film of PdCu3 (100) (Pm-3m) on AlF3 (10-11) (R-3c) / ML-r2SCAN+rVV10 with HSE06 band edges (remark: this method failed a lab check) / electron injection barrier: 3.1 eV
film of ZrN (100) (Fm-3m) on BaMg2P2 (10-11) (P-3m1) / ML-r2SCAN+rVV10 with HSE06 band edges (remark: this method failed a lab check) / electron injection barrier: 0.0 eV